Formula, Symmetry, System, Theory, Result
Li2AsSe3, Cc, (33-1) surface, ML-r2SCAN+rVV10, surface energy 0.35 J/m2
monoclinic Ta₂FePt₄, "C2/m, monoclinic", -, ML-PBEsol, bulk modulus 270 GPa
tetragonal W₂Si, "I4/mcm, tetragonal", (111) surface plane, ML-r2SCAN, work function 4.47 eV
tetragonal YIn₇Ga₂₁Si₁₂, "P4̄2m, tetragonal", -, ML-r2SCAN, bulk modulus 64 GPa